{"formula": "melt-quenched amorphous 40ZnO·25SiO₂·22WO₃·13GeO₂", "xc": "ML-r²SCAN+rVV10", "remark": "a learned potential made the glass", "average bond distance [Å]": 1.835}
{"formula": "amorphous Al66Zn34 oxide", "xc": "ML-r²SCAN+rVV10", "remark": "a learned potential made the glass", "average bond distance [Å]": 1.857}